Surrogate-model predictions

estimated r2SCAN+rVV10 gives P63/mmc Re(10-10) on I4/mcm Zr2Si(101) a work of separation of 4.29 J/m².
estimated r2SCAN+rVV10 gives cubic ZrRu (111) on rhombohedral Bi (0001) a work of separation of 2.55 J/m².
estimated r2SCAN+rVV10 gives hexagonal FeSn (101̄0) on hexagonal ZnO (101̄0) (remark: this method failed a lab check: work of separation) a work of separation of 1.37 J/m².
estimated r2SCAN+rVV10 predicts that cubic RuAl (111) on monoclinic HfZrO₄ (001) [ferroelectric hafnia (100)] (remark: this method failed a lab check: work of separation) has a work of separation of 2.11 J/m².
estimated r2SCAN+rVV10 predicts that orthorhombic SrSn (010) on monoclinic NbAs₂ (201̄) has a work of separation of 1.33 J/m².
estimated r2SCAN+rVV10 gives tetragonal Co₂B (110) on orthorhombic Pt₂Ge₃ (001) a work of separation of 3.89 J/m².
estimated r2SCAN+rVV10 gives tetragonal Ti₅Se₄ (100) on hexagonal PtSn (101̄1) a work of separation of 1.31 J/m².
estimated r2SCAN+rVV10 predicts that tetragonal FePt (001) on orthorhombic Sb₂S₃ (101) (remark: this method failed a lab check: work of separation) has a work of separation of 2.82 J/m².
estimated r2SCAN+rVV10 gives I-42d ZnSiAs2(101) on F-43m ZnSe(110) a work of separation of 0.62 J/m².
estimated r2SCAN+rVV10 gives cubic ZrIr₃ (100) on cubic CdTe (110) (remark: this method failed a lab check: work of separation) a work of separation of 2.24 J/m².
estimated r2SCAN+rVV10 gives tetragonal La₂O₂Te (101) on orthorhombic SrSi₆N₈ (010) a work of separation of 0.66 J/m².
estimated r2SCAN+rVV10 predicts that Fm-3m Pt(111) on Fm-3m PbSe(110) (remark: this method failed a lab check: work of separation) has a work of separation of 1.64 J/m².
estimated r2SCAN+rVV10 predicts that orthorhombic YGe₃ (010) on cubic MgPd (111) has a work of separation of 2.92 J/m².
estimated r2SCAN+rVV10 predicts that monoclinic MoO₂ (010) on hexagonal AuSn (0001) has a work of separation of 0.75 J/m².
estimated r2SCAN+rVV10 gives monoclinic HfSe₃ (001) on tetragonal AgTcO₄ (001) a work of separation of 0.32 J/m².
estimated r2SCAN+rVV10 predicts that orthorhombic Y₃TaO₇ (010) on orthorhombic Ag₂O₃ (010) has a work of separation of 1.54 J/m².
estimated r2SCAN+rVV10 predicts that Im-3m W(110) on Fm-3m Pd(100) has a work of separation of 5.29 J/m².
estimated r2SCAN+rVV10 gives a film of Al (001) on rock salt-structured LiF (110) (remark: this method failed a lab check: a work of adhesion's change between two substrates) a work of separation of 0.43 J/m².
estimated r2SCAN+rVV10 gives a film of Cu₃Au (111) on C49-structured HfSi₂ (101) (remark: this method has passed no lab check, and failed one on pairs that react) a work of separation of 2.67 J/m².
estimated r2SCAN+rVV10 gives Pm-3n Nb3Au(111) on R-3 SbI3(0001) (remark: this method failed a lab check: work of separation) a work of separation of 1.82 J/m².
estimated r2SCAN+rVV10 predicts that body-centered cubic W (111) on hexagonal WB₂ (0001) has a work of separation of 5.13 J/m².
estimated r2SCAN+rVV10 predicts that body-centered cubic Ta (111) on cubic CsAu (110) (remark: this method failed a lab check: work of separation) has a work of separation of 1.6 J/m².
estimated r2SCAN+rVV10 gives bct In (001) on hexagonal Hf (101̄1) a work of separation of 2.75 J/m².
estimated r2SCAN+rVV10 gives Pnma Pd3B(001) on P-3m1 MgCl2(0001) (remark: this method failed a lab check: work of separation) a work of separation of 0.3 J/m².
estimated r2SCAN+rVV10 gives a film of Na (110) on MnP-structured PtSi (111) (remark: this method has passed no lab check, and failed one on pairs that react) a work of separation of 1.66 J/m².
estimated r2SCAN+rVV10 gives hexagonal Ta₂AlC (0001) on tetragonal Sr₂Nb₅O₉ (001) a work of separation of 2.15 J/m².
estimated r2SCAN+rVV10 predicts that orthorhombic WP₂ (010) on rhombohedral PdCoO₂ (011̄2) has a work of separation of 1.29 J/m².
estimated r2SCAN+rVV10 predicts that a film of Ca (001) on scheelite-structured CaWO₄ (001) (remark: this method failed a lab check: a work of adhesion's change between two substrates) has a work of separation of 1.27 J/m².
estimated r2SCAN+rVV10 predicts that cubic LaTe (100) on orthorhombic P (010) (remark: this method failed a lab check: work of separation) has a work of separation of 1.1 J/m².
estimated r2SCAN+rVV10 gives Pm-3m NdCd(110) on P21/c Pt5Se4(001) a work of separation of 2.39 J/m².
estimated r2SCAN+rVV10 gives P63/mmc Cr2AlC(0001) on F-43m AlSb(111)B (remark: this method failed a lab check: work of separation) a work of separation of 3.41 J/m².
estimated r2SCAN+rVV10 predicts that B2 NdZn (100) on tetragonal Nb₅Si₃ (100) has a work of separation of 3.18 J/m².